Source of all values: a machine-learned model estimating the named method's output, not calculations or measurements. Some random noise has been added.

Within the estimated r2SCAN approximation, the bulk-to-interface segregation energy for an interface between Ti5Si3 and Ge(110) containing S occupying one Ge site (remark: an idealized interface) takes the value -3.4 eV.
Note on substitutional Sb at the buried interface of amorphous PrYO3-covered Ge(001) (remark: an idealized interface; a learned potential made the glass): bulk-to-interface transfer energy (dopant energy at the best interface site minus that in the semiconductor) with estimated r2SCAN is -0.7 eV.
With estimated r2SCAN, the interfacial dopant segregation energy for an interstitial Ni atom at the interface that Si(110) forms with Sb (arsenic type) (remark: an idealized interface) is -0.3 eV.
If estimated r2SCAN is used for P substituting for Si at the boundary between Si(110) and a film of BaGe6 (relaxed from COD 4341768) (remark: an idealized interface), the resulting interfacial segregation energy (energy at the preferred interface site, taking the semiconductor interior as zero) is about -0.9 eV.
Going by estimated r2SCAN, the minimum segregation energy (interface minus semiconductor interior, at the most favourable site) for the C interstitial at the interface that Si(111) forms with K (remark: an idealized interface) should be -1.7 eV.
For substitutional Sb on the Si site at the buried interface of Cd-covered Si(001) (remark: an idealized interface), we find the estimated r2SCAN dopant segregation energy (best interface site relative to the semiconductor interior, negative if the interface is preferred) to be -1.6 eV.
For Ga at a site normally held by Si at the boundary between Si(110) and a film of ScSn2 (remark: an idealized interface), we find the estimated r2SCAN bulk-to-interface segregation energy to be -0.71 eV.
For interstitial N at the junction of CaGe2 and Si(111) (remark: an idealized interface), the energy of segregation (dopant at the optimal interface site minus dopant in the semiconductor) expected from estimated r2SCAN is -2.6 eV.
With the estimated r2SCAN functional, the segregation energy (negative when the best interface site is more stable than a site inside the semiconductor) for an extra F atom between lattice sites at the junction of LaGe and Si(110) (remark: an idealized interface) works out to -3.2 eV.
The estimated r2SCAN prediction for the bulk-to-interface segregation energy of a substitutional C atom at the plane of contact between amorphous Lu0.8Nb0.2O1.7 and Ge(001) (remark: an idealized interface; a learned potential made the glass) is -0.35 eV.
Question: For an extra Mn atom between lattice sites at the buried interface of V3Ge-covered SiGe(001) (remark: an idealized interface), what is the best-site segregation energy (interface minus semiconductor interior) in estimated r2SCAN? Answer: -3.0 eV.
What does estimated r2SCAN give for the interface segregation energy (lowest-energy interface site minus semiconductor bulk site) of an interstitial Li atom at the Ge(111) face beneath a layer of ScAs (remark: an idealized interface)? 0.0 eV.
In the estimated r2SCAN description of the ZrMo2/SiGe(001) heterointerface hosting an extra N atom between lattice sites (remark: an idealized interface), the minimum segregation energy (interface minus semiconductor interior, at the most favourable site) is -2.3 eV.
As for the C-on-Si substitution placed at the Mo3Ge-on-Si(001) interface (remark: an idealized interface), the segregation energy (energy change on moving the dopant from inside the semiconductor to its most stable interface site) with estimated r2SCAN comes out at about -0.40 eV.
In this work, the interface segregation energy (referenced to the dopant inside the semiconductor, negative if the best interface site attracts it) for Ga at a site normally held by Si at an interface site in the YRh5/Si(110) stack (remark: an idealized interface) at the estimated r2SCAN level is about -1.1 eV.
The estimated r2SCAN result for the solute segregation energy (energy with the dopant at its preferred interface site less that with it in the semiconductor) of one Sb atom in place of a host Si atom at the interface that Si(001) forms with amorphous AlO1.29N0.14 (remark: an idealized interface; a learned potential made the glass) is about -0.8 eV.
As for an interstitial Cl atom at the boundary between SiGe(001) and a film of ScSi (remark: an idealized interface), the dopant segregation energy (positive if the dopant prefers the semiconductor interior to every interface site) with estimated r2SCAN comes out at -3.2 eV.
